# Estimates from a network trained on simulations (not calculations)

We ran ML-r2SCAN on CaAg2HfO4 (space group P2/c) and found that its high-frequency dielectric constant ε_∞ (r2SCAN) is 4.67.

We ran ML-RPBE on the (101̄0) facet of Pt₂SnIn₂ (space group P3̄m1) and found that its adsorption energy of CO calculated with the RPBE functional is -0.56 eV.

When Ti₅Sn₃ (space group P6₃/mcm) is calculated with ML-r2SCAN, the plasma frequency is 2.04 eV.

We ran ML-r2SCAN on the (010) facet of ZrTiO₄ (space group Pca2₁) and found that its ionization potential is 8.00 eV.